Estimates, from a fitted model

For each compound: ML-estimated formation enthalpy [eV per atom]; ML-estimated rigidity [GPa]; ML-estimated polycrystalline bulk modulus [GPa]
Hf0.1522Ti0.8627S2: -1.5 28.6 46
Ag2ErLuSn2: -0.57 43.8 77
LaS0.27Se0.73I: -2.1 17.3 37
Pnma Ni0.5V0.5S1.043: -0.9 53 100
Br2Ca7K3: -0.71 6.4 14
Ge5Pt: -0.19 47.5 110
TePdO4: -0.9 43.3 80
Br6Cs2NdRb: -2.2 6.5 13